{"compound": "amorphous SiO2/HfO2 gate stack with 50% In–50% Nd oxide dipole layer", "method": "ML-r²SCAN", "remark": "a learned potential made the glass; this method failed a lab check; the HfO2 is largely crystalline", "Vth shift [V]": -0.38}
{"compound": "amorphous SiO2/HfO2 gate stack with 75% Sr–25% Y oxide dipole layer", "method": "ML-r²SCAN", "remark": "a learned potential made the glass; this method failed a lab check; the HfO2 is largely crystalline", "Vth shift [V]": -1.01}
{"compound": "amorphous SiO2/HfO2 gate stack with 75% Dy–25% In oxide dipole layer", "method": "ML-r²SCAN", "remark": "a learned potential made the glass; this method failed a lab check; the HfO2 is largely crystalline", "Vth shift [V]": -0.32}
{"compound": "amorphous SiO2/HfO2 gate stack with 75% Zr–25% Sc oxide dipole layer", "method": "ML-r²SCAN", "remark": "a learned potential made the glass; this method failed a lab check; the HfO2 is largely crystalline", "Vth shift [V]": -0.09}